These calculated values have been blurred a little, so none is exact

gallium(III) arsenide (GaAs), As_Ga–H_i complex
functional: approximate HSE06
E_bind (energy released on pairing) for As_Ga[0] + H_i[+] → (As_Ga–H_i)[+]: 0.91 eV

gallium(III) nitride (GaN), N_i–N_i complex
functional: approximate HSE06
E_bind (energy released on pairing) for E_F at the VBM: 1.11 eV

rhombohedral LAO (space group R-3c), Si_Al–H_i complex
functional: approximate HSE06
E_bind (energy released on pairing) for neutral pair from neutral constituents: 2.7 eV

monoclinic HfO2 (space group P21/c), Lu on Hf's site next to a vacancy of O
functional: approximate HSE06
E_bind (energy released on pairing) for Lu_Hf[-] + v_O[-] → (Lu_Hf–v_O)[2-]: -0.3 eV

low quartz (silicon dioxide), Ge_Si–F_i complex
functional: approximate HSE06
remark: Ge_Si–F_i can rearrange into a lower defect; F_i can rearrange into a lower defect
E_bind (energy released on pairing) for Ge_Si[0] + F_i[-] → (Ge_Si–F_i)[-]: 0.43 eV

diamond cubic Si (space group Fd-3m), As on Si's site next to N on Si's site
functional: approximate HSE06
E_bind (energy released on pairing) for As_Si[+] + N_Si[-] → (As_Si–N_Si)[0]: 1.21 eV

tetragonal SrTiO3 (space group I4/mcm), vacancy of O next to a vacancy of Ti
functional: approximate HSE06
remark: sensitive to the host's soft mode; the perfect host can distort, which the reference lacks; the host may rearrange around v_O–v_Ti(+2); a lower state of v_O–v_Ti(+2) may be missing; the host may rearrange around v_Ti(0); v_Ti can rearrange into a lower defect
E_bind (energy released on pairing) for v_O[2+] + v_Ti[0] → (v_O–v_Ti)[2+]: 0.96 eV

2H-tungsten disulphide, Cl_S–Re_W complex
functional: approximate HSE06
remark: the donor level of Re_W is probably too deep
E_bind (energy released on pairing) for Cl_S[0] + Re_W[0] → (Cl_S–Re_W)[0]: 1.2 eV

bixbyite In2O3 (space group Ia-3), F on O's site next to Zn on In's site
functional: approximate HSE06
E_bind (energy released on pairing) for F_O[+] + Zn_In[0] → (F_O–Zn_In)[+]: 0.29 eV

4H-SiC (space group P63mc), P on Si's site next to Sc on Si's site
functional: approximate HSE06
E_bind (energy released on pairing) for P_Si[+] + Sc_Si[-] → (P_Si–Sc_Si)[0]: 1.03 eV

cubic boron nitride, C_N–Mg_B complex
functional: approximate HSE06
E_bind (energy released on pairing) for neutral pair from neutral constituents: 1.67 eV

monoclinic gallium(III) oxide, Cl_O–Si_Ga complex
functional: approximate HSE06
E_bind (energy released on pairing) for Fermi level at the host's own trapped hole's level: -1.44 eV

cubic Y2O3 (space group Ia-3), F on O's site next to F on O's site
functional: approximate HSE06
E_bind (energy released on pairing) for F_O[0] + F_O[0] → (F_O–F_O)[0]: 0.48 eV

zinc blende Si0.5Ge0.5, H_i–O_i complex, an ordered alloy
functional: approximate HSE06
E_bind (energy released on pairing) for neutral pair from neutral constituents: 0 eV

β-silicon nitride (space group P63/m), C_N–v_N complex
functional: approximate HSE06
E_bind (energy released on pairing) for C_N[-] + v_N[+] → (C_N–v_N)[0]: 1.15 eV

α-aluminum oxide, Ca_Al–Ti_Al complex
functional: approximate HSE06
E_bind (energy released on pairing) for Ca_Al[0] + Ti_Al[+] → (Ca_Al–Ti_Al)[+]: 0.26 eV

rutile stannic oxide (space group P42/mnm), Al_Sn–Al_Sn complex
functional: approximate HSE06
E_bind (energy released on pairing) for Al_Sn[-] + Al_Sn[0] → (Al_Sn–Al_Sn)[-]: 0.34 eV

cubic scandia (space group Ia-3), Al_Sc–Mg_Sc complex
functional: approximate HSE06
remark: the host may rearrange around Al_Sc–Mg_Sc(+1); the host may rearrange around Mg_Sc(+1)
E_bind (energy released on pairing) for Al_Sc[0] + Mg_Sc[+] → (Al_Sc–Mg_Sc)[+]: 0.18 eV

monoclinic IGZO (InGaZnO4) (space group P2/m), N_O–F_i complex, an ordered alloy
functional: approximate HSE06
remark: N_O–F_i can rearrange into a lower defect; F_i can rearrange into a lower defect
E_bind (energy released on pairing) for N_O[-] + F_i[-] → (N_O–F_i)[2-]: -0.72 eV

cubic diamond (carbon), Ge_C–H_i complex
functional: approximate HSE06
E_bind (energy released on pairing) for Ge_C[0] + H_i[-] → (Ge_C–H_i)[-]: -0.63 eV

monoclinic zirconium dioxide, Ti_Zr–v_O complex
functional: approximate HSE06
E_bind (energy released on pairing) for Ti_Zr[-] + v_O[+] → (Ti_Zr–v_O)[0]: 0.7 eV

monoclinic ordered Hf0.5Zr0.5O2 (space group Pc), Si_Hf–v_Zr complex, an ordered alloy
functional: approximate HSE06
remark: Si_Hf–v_Zr(0) can rearrange into a lower defect; the host may rearrange around Si_Hf–v_Zr(0); Si_Hf–v_Zr can rearrange into a lower defect; v_Zr(0) can rearrange into a lower defect; the host may rearrange around v_Zr(0); v_Zr can rearrange into a lower defect
E_bind (energy released on pairing) for Si_Hf[0] + v_Zr[0] → (Si_Hf–v_Zr)[0]: 0.89 eV

ZnTe (space group F-43m), vacancy of Te next to interstitial H
functional: approximate HSE06
remark: v_Te–H_i can rearrange into a lower defect; v_Te can rearrange into a lower defect
E_bind (energy released on pairing) for v_Te[0] + H_i[+] → (v_Te–H_i)[+]: 2.1 eV

germanium (Ge), C_Ge–v_Ge complex
functional: approximate HSE06
E_bind (energy released on pairing) for C_Ge[0] + v_Ge[0] → (C_Ge–v_Ge)[0]: 0.28 eV

aluminum nitride (AlN), Mg_Al–Mg_Al complex
functional: approximate HSE06
E_bind (energy released on pairing) for E_F at the CBM: -0.76 eV

A-lanthana, Hf_La–H_i complex
functional: approximate HSE06
remark: a level of Hf_La–H_i(-2) may be missing
E_bind (energy released on pairing) for Hf_La[-] + H_i[-] → (Hf_La–H_i)[2-]: -0.17 eV

rutile TiO2 (space group P42/mnm), Mg on Ti's site next to interstitial H
functional: approximate HSE06
remark: sensitive to the host's soft mode
E_bind (energy released on pairing) for neutral pair from neutral constituents: 2.7 eV

wurtzite beryllia (space group P63mc), v_O–v_O complex
functional: approximate HSE06
E_bind (energy released on pairing) for v_O[0] + v_O[0] → (v_O–v_O)[0]: 0.14 eV

magnesia (MgO), Li_Mg–H_i complex
functional: approximate HSE06
E_bind (energy released on pairing) for Li_Mg[-] + H_i[-] → (Li_Mg–H_i)[2-]: -0.02 eV